Learned estimates of DFT results for materials that may not exist:

When the (331) surface plane of Mn2AlO6 [Cmmm, #65] is calculated with ML-RPBE, the RPBE-calculated hydrogen adsorption energy ΔE_H* is -2.03 eV. We ran ML-r2SCAN, quasi-harmonic to first order on YNi7 [Fm-3m, #225] and found that its average linear CTE at 300 K (r2SCAN) is 13.4 ppm/°C. When a carbon atom occupying a nitrogen lattice site in zinc-blende boron nitride is calculated with ML-HSE (remark: further charges may be stable), the (0/-) CTL above the VBM is 0.99 eV. When a zinc vacancy defect in zinc aluminum sulfide [I-4, #82] (under the most favorable growth conditions for the defect) is calculated with ML-r2SCAN+rVV10 with HSE06 band edges (remark: further charges may be stable), the energy of defect formation with the Fermi level at the gap centre is 1.13 eV. We ran ML-r²SCAN on HoCuO3 [Pnma] and found that its incompressibility is 154 GPa. We ran ML-r2SCAN+rVV10 on bilayer SbS2 (remark: this method failed a lab check) and found that its work of separation W_sep is 0.318 J/m². We ran ML-r2SCAN+rVV10 on Rb2IrBr4F2 [I4/mmm, #139] and found that its electron effective mass is 12.3 m0. We ran ML-r2SCAN+rVV10 on ordered Ba0.2Ca0.8Te [C2/m, #12] and found that its hole effective mass mp* is 0.63 m0. When AgMn5 [Cmmm, #65] is calculated with ML-rev-vdW-DF2, the E_f is 0.26 eV/atom. We ran ML-r2SCAN+rVV10 on La(0001) [P6_3/mmc] deposited on CoGe2(201) [Cmce] (remark: this method failed a lab check) and found that its W_sep is 2.97 J/m². When amorphous Ge26S30Se44 is calculated with an ML model of a learned potential, the mass density is 3.25 g/cm³. We ran ML-HSE on Na2ZnGe [F-43m, #216] and found that its ion-clamped dielectric constant is 20.9.